Estimated by a model fitted to DFT

Q: What does ML-estimated r²SCAN+rVV10 give for the niobium tetratelluride (100) (P4/mcc)/molybdenum dioxide (010) (P2$_1$/c) interface?
A: The work of separation is 0.41 J/m².

Task: estimate the ML-estimated r²SCAN+rVV10 result for the TaMoN (001) (P4/nmm)/zinc telluride (100) (F-43m) interface (remark: this method failed a lab check: work of separation).
Answer: work of separation 1.02 J/m²